compound  space group  theory  remark  result
TiAl7GeP7  C2/c, #15  ML-r²SCAN+rVV10  -  formation enthalpy -0.6 eV atom⁻¹
Hf0.43Si0.29Al0.28O1.86 glass  -  ML-r2SCAN  a learned potential made the glass  static dielectric constant 11